Surrogate-model predictions

surrogate HSE06 predicts that Li_i-Ba_Ga in wurtzite GaN in P6_3mc has a binding energy Eb for neutral pair from neutral constituents (positive = bound) of 3 eV.
ML-predicted HSE06 gives Te_O-Al_Zr in m-ZrO2 a binding energy Eb for Al_Zr^1+ + Te_O^4+ -> (Al_Zr–Te_O)^5+ (positive = bound) of 4 eV.
surrogate HSE06 predicts that As on Hf's site next to I on O's site in monoclinic HfO2 in P21/c has a binding energy Eb for As_Hf^1+ + I_O^5+ -> (As_Hf–I_O)^6+ (positive = bound) of -0.02 eV.
ML-HSE06 predicts that Sc_Al-Mn_Al in wurtzite AlN in P6_3mc has a binding energy Eb for Mn_Al^0 + Sc_Al^0 -> (Mn_Al–Sc_Al)^0 (positive = bound) of 0.12 eV.
ML-predicted HSE06 gives O on C's site next to interstitial Mn in 4H-SiC in P63mc a binding energy Eb for EF at the VBM (positive = bound) of -1.99 eV.
ML-estimated HSE06 predicts that N_i-La_Zn in sphalerite (ZnS) has a binding energy Eb for La_Zn^1+ + N_i^1+ -> (La_Zn–N_i)^2+ (positive = bound) of -0.17 eV.
ML-HSE06 gives Zr_In-Fe_In in c-In2O3 a binding energy Eb for Fe_In^0 + Zr_In^1+ -> (Fe_In–Zr_In)^1+ (positive = bound) of 0.08 eV.
ML-estimated HSE06 predicts that Hf_Sc-Ca_Sc in C-type Sc2O3 has a binding energy Eb for Ca_Sc^1- + Hf_Sc^1- -> (Ca_Sc–Hf_Sc)^2- (positive = bound) of -0.08 eV.
surrogate HSE06 gives Na_i-Ti_C in diamond (C) a binding energy Eb for Ti_C^1- + Na_i^1+ -> (Ti_C–Na_i)^0 (positive = bound) of 2.12 eV.
estimated HSE06 gives Li_i-P_Si in quartz (SiO2) in P3_221 a binding energy Eb for P_Si^1- + Li_i^1- -> (P_Si–Li_i)^2- (positive = bound) of 0.44 eV.
estimated HSE06 predicts that Zn on Si's site next to interstitial Cl in diamond cubic Si in Fd-3m has a binding energy Eb for Zn_Si^0 + Cl_i^1+ -> (Zn_Si–Cl_i)^1+ (positive = bound) of 1.24 eV.
ML-HSE06 predicts that As_Zn-Al_Zn in wurtzite ZnO in P6_3mc has a binding energy Eb for Al_Zn^1+ + As_Zn^2+ -> (Al_Zn–As_Zn)^3+ (positive = bound) of -0.93 eV.
estimated HSE06 gives Si_B-P_B in h-BN a binding energy Eb for P_B^0 + Si_B^1- -> (P_B–Si_B)^1- (positive = bound) of 0.94 eV.
ML-predicted HSE06 gives Te_As-In_Al in B3 AlAs a binding energy Eb for EF at the VBM (positive = bound) of 0.04 eV.
ML-HSE06 gives Zr_Al-Y_Al in corundum (Al2O3) a binding energy Eb for Y_Al^0 + Zr_Al^1- -> (Y_Al–Zr_Al)^1- (positive = bound) of 0.75 eV.
ML-predicted HSE06 predicts that V_O-C_O in A-type La2O3 has a binding energy Eb for EF at the CBM (positive = bound) of -0.2 eV.
estimated HSE06 predicts that P_Ge-Al_Ge in zinc-blende Si0.5Ge0.5 (chemically ordered alloy) has a binding energy Eb for Al_Ge^1- + P_Ge^1+ -> (Al_Ge–P_Ge)^0 (positive = bound) of 0.36 eV.
estimated HSE06 gives F_i-C_O in monoclinic ordered Hf0.5Zr0.5O2 in Pc (chemically ordered alloy) a binding energy Eb for neutral pair from neutral constituents (positive = bound) of 3.26 eV.
surrogate HSE06 predicts that a defect pair of a vanadium interstitial defect and a sodium atom occupying an indium lattice site in cubic InP in F-43m has a binding energy Eb for EF at the VBM (positive = bound) of 1.97 eV.
surrogate HSE06 predicts that H_i-Cl_i in β-Ga2O3 has a binding energy Eb for neutral pair from neutral constituents (positive = bound) of 1.57 eV.
ML-estimated HSE06 gives Y_Ti-Re_Ti in antiferrodistortive TiSrO3 a binding energy Eb for Re_Ti^2+ + Y_Ti^1- -> (Re_Ti–Y_Ti)^1+ (positive = bound) of 0.04 eV.
estimated HSE06 gives Cu_i-Zr_Si in tetragonal HfSiO4 in I4_1/amd a binding energy Eb for Zr_Si^0 + Cu_i^1+ -> (Zr_Si–Cu_i)^1+ (positive = bound) of 0.35 eV.
ML-HSE06 predicts that Fe_Zr-Be_Zr in zircon-type ZrSiO4 has a binding energy Eb for Be_Zr^1- + Fe_Zr^0 -> (Be_Zr–Fe_Zr)^1- (positive = bound) of 0.62 eV.
ML-predicted HSE06 predicts that V_In-Cl_As in CuAu-I ordered In0.5Ga0.5As in P-4m2 (chemically ordered alloy) has a binding energy Eb for Cl_As^2+ + V_In^2- -> (Cl_As–V_In)^0 (positive = bound) of 2.05 eV.
estimated HSE06 gives H_i-F_i in zinc-blende GaAs in F-43m a binding energy Eb for EF at the CBM (positive = bound) of 0.07 eV.
ML-estimated HSE06 predicts that Ge on La's site next to interstitial Mn in rhombohedral LaAlO3 in R-3c has a binding energy Eb for EF at the VBM (positive = bound) of 0.53 eV.
ML-predicted HSE06 predicts that Ni_i-S_F in fluorite CaF2 has a binding energy Eb for S_F^1+ + Ni_i^2+ -> (S_F–Ni_i)^3+ (positive = bound) of 0.11 eV.
surrogate HSE06 predicts that Sr_Sn-Be_Sn in α-SnO in P4/nmm has a binding energy Eb for Be_Sn^2- + Sr_Sn^0 -> (Be_Sn–Sr_Sn)^2- (positive = bound) of 0.33 eV.
ML-estimated HSE06 predicts that W_Mo-Te_S in 2H-MoS2 in P6_3/mmc has a binding energy Eb for Te_S^0 + W_Mo^0 -> (Te_S–W_Mo)^0 (positive = bound) of -0.04 eV.
surrogate HSE06 gives Sr_Si-P_N in sinoite (Si2N2O) a binding energy Eb for P_N^1+ + Sr_Si^0 -> (P_N–Sr_Si)^1+ (positive = bound) of 2.94 eV.
ML-predicted HSE06 gives Na on Ge's site next to S on O's site in alpha-quartz GeO2 in P3121 a binding energy Eb for Na_Ge^1- + S_O^0 -> (Na_Ge–S_O)^1- (positive = bound) of 3 eV.
ML-HSE06 predicts that V_Ti-C_O in anatase (TiO2) has a binding energy Eb for EF at midgap (positive = bound) of 4.64 eV.